Compound & Space group & Case & Theory & Remark & Result \\
\hline
CoTaWO6 & #102 & - & ML-r²SCAN+U & without LO-TO splitting & highest zone-center phonon frequency 887 cm-1 \\
amorphous As30Ti27La23Mg20 oxide & - & - & an ML model of a learned potential & - & density 4.62 g/cm³ \\
ThNI (thorium nitride iodide) & #129 & Nb_Th center & ML-r²SCAN+rVV10 with HSE06 band edges & further charges may be stable & transition level above valence band (0/-1) 3.33 eV \\
BaSrNiTe4Cl2O10 & #2 & - & ML-r²SCAN+U & - & shear modulus 20.8 GPa \\
SrRuCu & F-43m & neutral Ru vacancy, Ru-rich & ML-r²SCAN+rVV10 & - & formation energy 0.06 eV \\
Pt4Zn5Ga2 & #10 & - & ML-r²SCAN & - & shear modulus 47.9 GPa \\
CuZn(110) contact to phosphorene monolayer & - & - & ML-r²SCAN+rVV10 with HSE06 band edges & this method failed a lab check & electron barrier 0.46 eV \\
GdLu2H3O3 & #62 & Zr_Lu center & ML-DD-RSH-CAM & further charges may be stable & transition level above valence band (+1/0) 4.56 eV \\
Be(0001) on TiO2(101) (anatase structure) & - & - & ML-r²SCAN+rVV10 & this method failed a lab check & work of separation 0.83 J/m² \\
Ba2Mg(AsO4)2 & C2/m & (20-1) surface, from the bulk band edges & ML-HSE & - & ionization energy 6.33 eV \\
Tl3ScBr6 & #5 & - & ML-r²SCAN+rVV10 & - & hole mass 1.17 m_e \\
Sc11Rh4Ga9 & #65 & - & ML-r²SCAN & - & shear modulus 51 GPa \\
LaRu2/InGaP2(110) interface & - & - & ML-r²SCAN with HSE06 band edges & this method failed a lab check & electron barrier 0.75 eV \\
Ga3O3(TaO4) & #160 & Mg_Ga center, optimal growth conditions for forming the defect & ML-r²SCAN with HSE06 band edges & further charges may be stable & formation energy with Fermi level in mid gap 0.73 eV \\
K2Mn3(AsO4)3 & #15 & - & ML-r²SCAN+U & - & predicted band gap 1.18 eV \\
B2GeS4 & #62 & (001)-oriented surface, from the bulk band edges & ML-HSE & - & ionization energy 6.01 eV \\